Estimates, from a fitted model

Columns: ML-estimated band gap energy [eV]; ML-estimated formation enthalpy [eV/at.]; ML-estimated average atomic volume [Å³ per atom]; ML-estimated static dielectric constant
Na₀.₅Si₀.₀₅Ge₀.₉₅Pb₁.₇₅S₄ is 2.1 -0.60 24.7 34.2
magnesium praseodymium selenide MgPr₂Se₄ is 2.1 -2.0 26.5 16.4
SrMg₀.₈₅Zn₀.₁₅SnSe₄ is 2.0 -1.2 28.3 10.8
Te₃PdO₈ is 1.9 -1.0 13.66 14.5
indium copper nitride In₀.₇Cu₀.₃N (space group P6₃mc, No. 186) is 0.8 0.08 13.69 14.2
zinc bismuth lead selenide Zn₀.₂Bi₁.₈Pb₂Se₅ is 0.51 -0.42 28.1 131
Eu0.62Ba0.38Cd2As2 is 0.69 -0.72 25.8 21.4
Bi₂InS₄F is 1.4 -0.79 22.0 59
Hg₃PS₄Br is 2.6 -0.35 24.4 18.5
gallium aluminum antimonide Ga₀.₆Al₀.₄Sb is 1.1 -0.25 28.6 14.2
dysprosium zinc manganese oxide Dy₂ZnMnO₆ is 2.2 -2.9 11.15 18.5
InBa₂SbO₆ is 3.1 -2.5 14.06 17.6
yttrium gadolinium sulfide YGdS₃ is 2.2 -2.3 22.6 19.6
K0.7Rb0.3Nb3Te2O12 is 3.5 -2.2 14.89 43.3
Ag₂CdSiSe₄ is 2.0 -0.43 25.0 9.6
Pb0.4Sn0.9Se0.1Te0.6 is 0.31 -0.25 30.9 90
MgBe1.6Cd0.4P2 is 1.7 -0.55 15.81 16.3
potassium oxide K₄O₃ is 2.7 -1.3 20.2 8.2
Rb₁.₆Cs₀.₄LiVO₄ (space group Cmc2₁, No. 36) is 3.9 -2.4 17.45 7.7
Si₃N₃.₈₈P₀.₁₂ is 5.1 -1.2 10.78 8.1
BaLi₂GeS₃.₉₄Se₀.₀₆ is 3.5 -1.5 22.2 9.8
Al₂K₂GeSe₆ is 2.5 -1.1 28.3 8.5
K1.38NbTl0.62CuSe4 is 1.8 -0.9 28.3 9.9
CuSiH2S4 is 3.2 -0.47 17.58 6.5